Surrogate-model predictions for materials that may not exist (not first-principles results):

With ML-HSE, we obtain for Ba2BiAlO6 (space group No. 166) a predicted band gap of 2.64 eV.